Estimated by a model fitted to DFT

ML-r²SCAN predicts that the B–vacancy pair moving on the Co sublattice in fluorite-type cobalt disilicide has a migration barrier of 2.51 eV.

estimated r²SCAN predicts that S interstitial migration in rutile stannic oxide (doubly negative) has a migration barrier of 0.41 eV.

surrogate r²SCAN predicts that Ru interstitial migration in wurtzite beryllia (singly positive) has a migration barrier of 1.21 eV.

ML-r²SCAN gives Re migration by the interstitial mechanism in SiO2 (P3221) (α-quartz, charge +2) a migration barrier of 0.89 eV.